compound  space group  functional  result
O₄PdRe  P1̄  ML-r2SCAN+U+rVV10  estimated least direct gap 0.6 eV
MgO₇Ti₃  P1̄  ML-DFT (r2SCAN)  density 3.9 g/cm³